{"formula": "K2Ba2Tl7F20", "sg": "R-3c, No. 167", "xc": "ML-r2SCAN", "electron m* (∥ c) [mₑ]": 1.95}